# Properties predicted by machine learning for possibly hypothetical materials (not first-principles results)

AlTa3La14O27 (C2/m)
functional: ML-PBE0
optical permittivity ε_opt: 4.8

BaNd2CoS5 (I4/mcm)
functional: ML-HSE06, on the structure from r2SCAN+rVV10
electronic contribution to the relative permittivity at the HSE06 level: 6.5